Machine-learning estimates, not calculations

[estimated r²SCAN+rVV10] TiO2-terminated BaTiO3 (001) (cubic perovskite type) covered by Bi (0001) (remark: this method failed a lab check: a work of adhesion's change between two substrates): work of separation = 0.48 J/m²
[estimated r²SCAN+rVV10] TiN(001) on Si3N4(10−10) (β-silicon nitride structure) (remark: this method failed its lab check): work of separation = 1.32 J/m²
[estimated r²SCAN+rVV10] P6/mmm HfB2(0001) on Cmc21 Cs2S3(010) (remark: this method failed a lab check: work of separation): work of separation = 0.84 J/m²
[estimated r²SCAN+rVV10] Fm-3m NdSb(100) on Pm-3m Sc3InN(100): work of separation = 1.99 J/m²
[estimated r²SCAN+rVV10] tetragonal Zr5Te4 (100) with a tetragonal NbRu (101) overlayer: work of separation = 1.82 J/m²
[estimated r²SCAN+rVV10] Si3N4 (0001) (β-silicon nitride structure) covered by Ti (0001) (remark: this method failed its lab check): work of separation = 4.47 J/m²
[estimated r²SCAN+rVV10] hexagonal Ru (0001) with a tetragonal MnPt (101) overlayer: work of separation = 4.63 J/m²
[estimated r²SCAN+rVV10] tetragonal TlInSe2 (211) with a hexagonal BN (0001) overlayer: work of separation = 0.28 J/m²
[estimated r²SCAN+rVV10] cubic FeS2 (100) with a tetragonal FeF2 (110) overlayer: work of separation = 0.85 J/m²
[estimated r²SCAN+rVV10] tetragonal InBi (001) with a trigonal Ti6O (10-10) overlayer: work of separation = 2.5 J/m²
[estimated r²SCAN+rVV10] trigonal TiSe2 (0001) with an orthorhombic HfSi2 (001) overlayer: work of separation = 0.82 J/m²
[estimated r²SCAN+rVV10] P63/mmc Sm(0001) on Fm-3m KCl(110) (remark: this method failed a lab check: work of separation): work of separation = 0.42 J/m²